Machine-learning estimates, not calculations

I-42d CuAlSe2(110) on Fd-3m La2Zr2O7(110); surrogate r2SCAN+rVV10; work of separation: 0.91 J/m^2